These calculated values have been blurred a little, so none is exact

approximate HSE06 gives a pair made of substitutional Nb on the Mo site and substitutional P on the S site (Nb_Mo–P_S) in molybdenite (MoS2) in P63/mmc a (-/2-) level relative to the valence band maximum of 0.38 eV.
approximate HSE06 gives a N substitutional (N_C) in cubic diamond (C) a (0/-) level relative to the valence band maximum of 4.39 eV.
approximate HSE06 gives a pair made of substitutional S on the O site and H at an interstitial site (S_O–H_i) in m-HfO2 (remark: S_O–H_i(+5) may not be converged; a level of S_O–H_i may be missing) a (5+/3+) level relative to the valence band maximum of 0.93 eV.
approximate HSE06 predicts that a pair made of substitutional Ca on the Al site and substitutional Ge on the Al site (Ca_Al–Ge_Al) in wurtzite AlN has a (0/2-) level relative to the valence band maximum of 4.96 eV.
approximate HSE06 predicts that a pair made of substitutional C on the Si site and Na at an interstitial site (C_Si–Na_i) in low quartz (SiO2) (remark: C_Si–Na_i can rearrange into a lower defect) has a (+/0) level relative to the valence band maximum of 5.81 eV.
approximate HSE06 predicts that Hf on Al's site next to interstitial H in θ-Al2O3 in C2/m has a (0/-) level relative to the valence band maximum of 6.39 eV.
approximate HSE06 predicts that La on Zr's site next to interstitial H in ZrSiO4 in I41/amd has a (2+/0) level relative to the valence band maximum of 0.17 eV.
approximate HSE06 predicts that C on O's site in rutile SnO2 in P42/mnm (remark: C_O(+6) may not be converged; C_O(+4) may not be converged; the host may rearrange around C_O(+4); the host may rearrange around C_O(+6)) has a (6+/4+) level relative to the valence band maximum of 0.98 eV.
approximate HSE06 gives a pair made of substitutional Al on the Si site and substitutional Al on the Si site (Al_Si–Al_Si) in zircon-type HfSiO4 a (0/2-) level relative to the valence band maximum of 1.01 eV.
approximate HSE06 predicts that a pair made of substitutional Ag on the Zn site and substitutional Mg on the Zn site (Ag_Zn–Mg_Zn) in wurtzite ZnO in P63mc has a (0/-) level relative to the valence band maximum of 0.98 eV.
approximate HSE06 predicts that a pair made of substitutional B on the Mg site and substitutional Li on the Mg site (B_Mg–Li_Mg) in periclase (MgO) (remark: at or just beyond a band edge in HSE06) has a (-/2-) level relative to the valence band maximum of 7.21 eV.
approximate HSE06 gives a pair made of an In substitutional and Ni at an interstitial site (In_Si–Ni_i) in diamond cubic Si a (+/0) level relative to the valence band maximum of 0.17 eV.
approximate HSE06 gives F on O's site next to N on O's site in rhombohedral LaAlO3 in R-3c (remark: the host may rearrange around F_O–N_O(+2)) a (2+/+) level relative to the valence band maximum of 1.08 eV.
approximate HSE06 predicts that a pair made of substitutional Ga on the Cd site and substitutional In on the Cd site (Ga_Cd–In_Cd) in cubic CdTe has a (2+/0) level relative to the valence band maximum of 0.98 eV.
approximate HSE06 predicts that a pair made of substitutional Hf on the In site and an O-site vacancy (Hf_In–V_O) in bixbyite In2O3 in Ia-3 has a (3+/2+) level relative to the valence band maximum of 1.84 eV.
approximate HSE06 predicts that a pair made of substitutional P on the Si site and O at an interstitial site (P_Si–O_i) in 4H-SiC in P63mc (remark: at or just beyond a band edge in HSE06) has a (2+/+) level relative to the valence band maximum of -0.12 eV.
approximate HSE06 predicts that S on N's site next to a vacancy of N in BN in F-43m (remark: S_N–v_N(0) can rearrange into a lower defect; S_N–v_N can rearrange into a lower defect) has a (+/0) level relative to the valence band maximum of 3.82 eV.
approximate HSE06 predicts that a pair made of a Ga antisite on the Sb site and a Sb-site vacancy (Ga_Sb–V_Sb) in zinc-blende GaSb (remark: Ga_Sb–v_Sb(0) may not be converged; Ga_Sb–v_Sb can rearrange into a lower defect) has a (0/-) level relative to the valence band maximum of 0.08 eV.
approximate HSE06 predicts that a pair made of substitutional Al on the Y site and substitutional Zr on the Y site (Al_Y–Zr_Y) in bixbyite Y2O3 has a (2+/+) level relative to the valence band maximum of 0.76 eV.
approximate HSE06 gives a pair made of substitutional Ga on the Sn site and substitutional N on the O site (Ga_Sn–N_O) in α-SnO in P4/nmm a (0/2-) level relative to the valence band maximum of -0.31 eV.
approximate HSE06 predicts that C on As's site next to O on As's site in zinc-blende AlAs in F-43m has a (0/2-) level relative to the valence band maximum of 1.46 eV.
approximate HSE06 gives a pair made of substitutional In on the Ga site and substitutional N on the O site (In_Ga–N_O) in β-Ga2O3 in C2/m (remark: In_Ga–N_O(+5) can rearrange into a lower defect; the host may rearrange around In_Ga–N_O(+5); In_Ga–N_O(+5) may not be converged; In_Ga–N_O(+4) can rearrange into a lower defect; In_Ga–N_O(+4) has rearranged away from the named sites; In_Ga–N_O(+4) may not be converged; the host may rearrange around In_Ga–N_O(+4)) a (5+/4+) level relative to the valence band maximum of 0.75 eV.
approximate HSE06 gives a pair made of an O-site vacancy and H at an interstitial site (V_O–H_i) in baddeleyite (ZrO2) (remark: the atom fills the vacancy) a (+/0) level relative to the valence band maximum of 5.28 eV.
approximate HSE06 gives a pair made of substitutional As on the N site and substitutional Cd on the Ga site (As_N–Cd_Ga) in wurtzite GaN (remark: As_N–Cd_Ga can rearrange into a lower defect) a (+/0) level relative to the valence band maximum of 0.33 eV.